| Compound | Space group | Functional | Valence spin splitting [meV] |
|---|---|---|---|
| Rb3Ga7 | P212121, orthorhombic | ML-r2SCAN with spin–orbit coupling | 19.1 |
| BiIBr4 | C2/c, monoclinic | ML-r2SCAN with spin–orbit coupling | 0.0 |
| Ga2Se2S | Cc, monoclinic | ML-r2SCAN with spin–orbit coupling | 6.6 |
| K2SbPdCl3F6 | P-1, triclinic | ML-r2SCAN with spin–orbit coupling | 0.0 |
| CoCd2ZnS4 | I-42m, tetragonal | ML-r2SCAN with spin–orbit coupling | 0.0 |
| CuZnGaS3 | I-42d | ML-r2SCAN with spin–orbit coupling | 0.0 |
| C15H12F2O2 | P-1, triclinic | ML-r2SCAN with spin–orbit coupling | 0.0 |
| Li3YSe3 | R-3, rhombohedral | ML-r2SCAN with spin–orbit coupling | 0.0 |
| YAuSiS3 | Pnma | ML-r2SCAN with spin–orbit coupling | 0.0 |
| CsNaGeF6 | I4/mmm, tetragonal | ML-r2SCAN with spin–orbit coupling | 0.0 |
| SrZrF6 | R-3m | ML-r2SCAN with spin–orbit coupling | 0.0 |
| Rb3La(PO4)2 | P-3m1, trigonal | ML-r2SCAN with spin–orbit coupling | 0.0 |
| VSe4Br | C2/c, monoclinic | ML-r2SCAN with spin–orbit coupling | 0.0 |
| AgAlSiO4 | I-4, tetragonal | ML-r2SCAN with spin–orbit coupling | 41.7 |
| Y3Zn2Sb3O14 | R-3m | ML-r2SCAN with spin–orbit coupling | 0.0 |
| Co3Sn3Mo2O12 | C2/c, monoclinic | ML-r2SCAN with spin–orbit coupling | 0.0 |
| C4H5N2SCl | P-1, triclinic | ML-r2SCAN with spin–orbit coupling | 0.0 |
| Ca5O4S | R-3m, rhombohedral | ML-r2SCAN with spin–orbit coupling | 0.0 |
| Ba9Sr3Se4S8 | Immm, orthorhombic | ML-r2SCAN with spin–orbit coupling | 0.0 |
| Rb3Ca2Br5Cl2 | I4/mmm, tetragonal | ML-r2SCAN with spin–orbit coupling | 0.0 |
| SmCoO2 | R-3m, rhombohedral | ML-r2SCAN with spin–orbit coupling | 0.0 |
| Rb2AgTlF6 | Fm-3m, cubic | ML-r2SCAN with spin–orbit coupling | 0.0 |
| SrBOF3 | P21/c | ML-r2SCAN with spin–orbit coupling | 0.0 |
| C13H14ClGaO3S | P-1, triclinic | ML-r2SCAN with spin–orbit coupling | 0.0 |
| Na3CrN3 | Cmc21, orthorhombic | ML-r2SCAN with spin–orbit coupling | 0.0 |
| Sc2PbI8 | C2/m, monoclinic | ML-r2SCAN with spin–orbit coupling | 0.0 |
| C14H14Cl2N2OAg | P-1, triclinic | ML-r2SCAN with spin–orbit coupling | 0.0 |
| K4Tb3BiO8 | P213 | ML-r2SCAN with spin–orbit coupling | 1.7 |
| C10H11NPtPb | P-1, triclinic | ML-r2SCAN with spin–orbit coupling | 0.0 |
| CaAu2S4 | I41/a, tetragonal | ML-r2SCAN with spin–orbit coupling | 0.0 |
| LiCa3ScGe2N6 | P-3 | ML-r2SCAN with spin–orbit coupling | 0.0 |
| RbKLi2I4 | P2/m, monoclinic | ML-r2SCAN with spin–orbit coupling | 0.0 |